ML estimates for known or invented materials (not simulated directly)

crystal  space group  functional  result
NaMgCl<sub>3</sub>  Pnma  ML-r²SCAN  electronic permittivity by r2SCAN 2.74
W<sub>2</sub>O<sub>3</sub>  R-3c  ML-r2SCAN+U and HSE06  electronic permittivity 7.95
Dy3FeBiS7  P63  ML-HSE  electronic permittivity 7.25
SrClF  Pnma  ML-HSE  electronic permittivity 2.68
Te<sub>2</sub>Se<sub>2</sub>O<sub>3</sub>  C2  ML-r²SCAN  electronic permittivity 7.30
Ca3SbN  Pm-3m  ML-r²SCAN  electronic permittivity 8.6
Na<sub>2</sub>Mo<sub>3</sub>Se<sub>4</sub>  P-1  ML-r²SCAN  electronic permittivity by r2SCAN 9.7
Hf<sub>7</sub>RuO<sub>16</sub>  P1  ML-r²SCAN  electronic permittivity 5.34